Approximate values: calculated results with some random noise added.

Note that the approximate HSE06 hybrid DFT E_bind (neutral defects, > 0 is attractive) for a vacancy of Sn next to a vacancy of Sn in alpha-SnO (P4/nmm) (remark: the host may rearrange around v_Sn–v_Sn(-2)) is about 0.5 eV.
Density functional theory with approximate r2SCAN meta-GGA puts the peak energy of the highest guest-atom jump for Si-vacancy-assisted migration of Si-site O in elemental silicon (1- charge state, unpaired electrons: 1) (remark: The program warned of excitonic_instability at the lowest form or on the highest hop, so an electronic state may not be the lowest; In HSE06 the form with 3 unpaired electrons is 0.09 eV lower, and its own barrier is 2.28 eV) at 1.76 eV.
We consider the In_Ga–V_O center in beta-gallium sesquioxide (C2/m), for which the approximate HSE06 hybrid DFT metastable (+1/0) charge transition level below the CBM is 2.0 eV.
The approximate r2SCAN+rVV10 with HSE06 band edges prediction for the EF − Ev at the interface of the CsCl-type SmRh(100)/cubic NaCl(100) interface (remark: this method failed a lab check: a barrier's change between two metals on one substrate; 4f levels left out) is 4.90 eV.
We consider Al on Hf's site next to Al on Hf's site in HfO2 (Pca21), for which the approximate r2SCAN meta-GGA metastable (-1/-2) charge transition level above the VBM is about 0.83 eV.
We report the approximate r2SCAN+rVV10 with HSE06 band edges ΔEc (PtTeSe relative to ZrSSe) for a PtTeSe/ZrSSe van der Waals heterostructure as 0.53 eV.
Within approximate HSE06 hybrid DFT, the E_bind (neutral defects, > 0 is attractive) for the Zn_Al–Hᵢ center in α-aluminum(III) oxide (R-3c) comes to about 5.53 eV.
Using approximate r2SCAN meta-GGA, we find that the (0/-1) charge transition level above the VBM for the Al_Ga–Zn_Ga center in monoclinic gallium sesquioxide is about 0.07 eV.
When the Ba_Hf defect in m-hafnium(IV) oxide (remark: the host may rearrange around Ba_Hf(0)) is treated with approximate HSE06 hybrid DFT, the metastable (0/-1) charge transition level below the CBM is about 4.07 eV.
With the approximate r2SCAN with HSE06 band edges functional, the EF − Ev at the interface for ScZn on AlN(10-10) (remark: this method failed its lab check) works out to about 2.3 eV.
Method: approximate r2SCAN meta-GGA; property: segregation energy from bulk Ge; structure: GaAs on Ge(001) with Tl incorporated on Ge sites at the interface (1.55×10¹⁴/cm²); value: -0.66 eV.
For the Fe_Ga–Liᵢ center in monoclinic gallium sesquioxide, the approximate HSE06 hybrid DFT E_bind (neutral defects, > 0 is attractive) is about 0.89 eV.
In the approximate r2SCAN+rVV10 with HSE06 band edges description of Bi2Te2Se on WSi2N4, the ΔEc (Bi₂Te₂Se relative to WSi₂N₄) is -2.13 eV.
The E_bind (neutral defects, > 0 is attractive) obtained with approximate HSE06 hybrid DFT for the V_Sc–Hᵢ center in cubic scandium sesquioxide is 5.38 eV.
Going by approximate HSE06 hybrid DFT, the migration barrier along [0 1 0] for Sn migration by the interstitial mechanism in YF3 (Pnma, orthorhombic, charge 0) should be about 0.66 eV.
